Estimated by a model fitted to DFT

Ba$_{4}$Ta$_{2}$O$_{9}$(0001)/CaCrO$_{4}$(110) interface
functional: ML-predicted r2SCAN+rVV10
work of separation: 0.73 J m-2